Surrogate-model predictions for materials that may not exist (not calculations).

monoclinic C5H12ClGaO in P2_1/c, O_i / an ML model of the study of a defect (r2SCAN, against HSE06's band edges) (remark: further charges may be stable) / defect formation energy (DFE) with EF at the center of the band gap, under defect-favoring growth conditions 2.24 eV
monoclinic ScAlTe3 (scandium aluminum telluride) in Cc, Te_i, in the growth that favours it most / ML-r2SCAN+rVV10 with HSE06 band edges (remark: further charges may be stable) / formation energy (EF = Eg/2) 1.19 eV
AlN in P63mc, Ga on Al's site, in the growth that favours it most / ML-r2SCAN with HSE06 band edges (remark: further charges may be stable) / formation energy (EF = Eg/2) 0.29 eV
trigonal Al1 As3 Cd1 P1 S7 in P312, Gd_Al, in the growth that favours it most / ML-r2SCAN with HSE06 band edges (remark: further charges may be stable) / formation energy (EF = Eg/2) 0.49 eV
Ga8As7P in F-43m, C on As's site, in the growth that favours it most / ML-r2SCAN with HSE06 band edges (remark: further charges may be stable) / formation energy (EF = Eg/2) 1.33 eV
orthorhombic Hg2Se (mercury selenide) in Cmcm, Se_i, in the growth that favours it most / ML-r2SCAN+rVV10 with HSE06 band edges (remark: further charges may be stable) / formation energy (EF = Eg/2) 1.03 eV
cubic CoSn3F3 (cobalt tin fluoride) in Pm-3m, H_i / an ML model of the study of a defect (r2SCAN+rVV10, against HSE06's band edges) (remark: further charges may be stable) / defect formation energy (DFE) with EF at the center of the band gap, under defect-favoring growth conditions 1.16 eV
trigonal HfSe2 (hafnium diselenide) in P-3m1, H_i, in the growth that favours it most / ML-r2SCAN+rVV10 with HSE06 band edges (remark: further charges may be stable) / formation energy (EF = Eg/2) 1.41 eV